Formula; Space group; System; Theory; Remark; Result
CuCo2O4; P2_1/c, no. 14; -; ML-hybrid DFT (HSE06); -; formation energy -1.09 eV/atom
CaGaAlS4; Cmcm, no. 63; (010)-oriented surface, from the bulk band edges; ML-DFT (r2SCAN); -; ionization energy 6.96 eV
glassy Si24.5Al15O38.1N22.4; -; -; ML-DFT (r2SCAN); a learned potential made the glass; formation energy -2.21 eV/atom
glassy As-Ge-Te-Se (26 at.% Ge, 19 at.% Te and 11 at.% Se, balance As); -; -; ML-hybrid DFT (HSE06); a learned potential made the glass; predicted gap without tail states 1.50 eV